Surrogate-model predictions

## polar orthorhombic hafnium oxide (Pca21, No. 29), nitrogen–nickel complex (N(O)–Ni(i))
estimated HSE results
remark: shallow levels aren't counted
transition level above valence band (+3/+2): 1.62 eV